Estimated by a model fitted to DFT

Compound, Theory, Remark, W_sep [J/m2]
I-42d ZnSnSb2(110) on Pn-3m Cu2O(110), ML-r²SCAN+rVV10, -, 1.42
I4/mmm MoSi2(101) on R-3m NaScO2(0001), ML-r²SCAN+rVV10, this method failed a lab check: work of separation, 0.68
orthorhombic ScGe(010) on top of tetragonal FePt(101), ML-r²SCAN+rVV10, -, 2.68
P6/mmm ThNi2(10-10) on P42/mnm Ti2N(110), ML-r²SCAN+rVV10, -, 5.21
cubic Ni₃Ge(110) on top of rutile IrO₂(101), ML-r²SCAN+rVV10, -, 3.2
Cmcm Pd3Te2(021) on P63/mmc AuSn(0001), ML-r²SCAN+rVV10, -, 1.83
rock-salt TbAs(100) on top of fcc Au(111), ML-r²SCAN+rVV10, -, 1.56
NaTl-type LiGa(100) on top of tetragonal CoGa₃(001), ML-r²SCAN+rVV10, -, 2.41
ferroelectric orthorhombic HfO₂(100) on top of tetragonal AgYTe₂(001), ML-r²SCAN+rVV10, -, 0.75
P-3m1 Sb2Te(0001) on R-3m Sr2NBr(10-14), ML-r²SCAN+rVV10, this method failed a lab check: work of separation, 0.5
tetragonal TiAl₃(001) on top of rock-salt HoAs(100), ML-r²SCAN+rVV10, -, 1.66
cubic Laves phase PrPt₂(100) on top of tetragonal SnO(001), ML-r²SCAN+rVV10, this method failed a lab check: work of separation, 1.52
Ru(0001) on a TiSi-terminated Ti₅Si₃(10−11) substrate, ML-r²SCAN+rVV10, "this method has passed no lab check, and failed one on pairs that react", 4.56
tetragonal HfH₂(101) on top of rhombohedral RbLuSe₂(0001), ML-r²SCAN+rVV10, this method failed a lab check: work of separation, 0.24
orthorhombic YGe₃(001) on top of AlB2-type ThNi₂(10-11), ML-r²SCAN+rVV10, -, 2.78
orthorhombic BaPd(010) on top of rhombohedral CaCN₂(01-12), ML-r²SCAN+rVV10, this method failed a lab check: work of separation, 0.43
tetragonal TaAs(103) on top of orthorhombic Ir₃Si₄(100), ML-r²SCAN+rVV10, -, 2.02
body-centered tetragonal In(101) on top of cubic Li₂S(111), ML-r²SCAN+rVV10, this method failed a lab check: work of separation, 0.39
cubic VN(100) on top of tetragonal Rb₂CaH₄(001), ML-r²SCAN+rVV10, this method failed a lab check: work of separation, 0.47
tetragonal Ni₃P(110) on top of A15 Cr₃Si(100), ML-r²SCAN+rVV10, -, 3.76
tetragonal V₈N(100) on top of CsCl-type TbZn(110), ML-r²SCAN+rVV10, -, 3.52
P-4m2 Ga2AsP(112) [zincblende (110)] on F-43m GaP(100), ML-r²SCAN+rVV10, -, 1.52
bcc Cs(100) on top of cubic BP(100), ML-r²SCAN+rVV10, this method failed a lab check: work of separation, 1.69
Fm-3m Pt(100) on Pmmn TaNi3(010), ML-r²SCAN+rVV10, -, 5.28
orthorhombic RuAs₂(101) on top of rock-salt LiI(100), ML-r²SCAN+rVV10, -, 0.44
Fd-3m NdMg2(110) on Pm-3m Na3OCl(110), ML-r²SCAN+rVV10, this method failed a lab check: work of separation, 1.3
Li(110) on a N-terminated MoN(11−20) substrate, ML-r²SCAN+rVV10, "this method has passed no lab check, and failed one on pairs that react", 2.29
hexagonal Co(0001) on top of rutile RuO₂(100), ML-r²SCAN+rVV10, -, 3.05
AgMg(110) on a HfSi(210) substrate, ML-r²SCAN+rVV10, "this method has passed no lab check, and failed one on pairs that react", 2.14
cubic Mo₃Ga(110) on top of sillenite Bi₁₂SiO₂₀(110), ML-r²SCAN+rVV10, this method failed a lab check: work of separation, 2.88
fcc Ag(111) on top of rhombohedral ScAlCO(01-12), ML-r²SCAN+rVV10, this method failed a lab check: work of separation, 0.97
Pnma ZrGe(010) on P4/nmm AgLaOS(001), ML-r²SCAN+rVV10, this method failed a lab check: work of separation, 1.9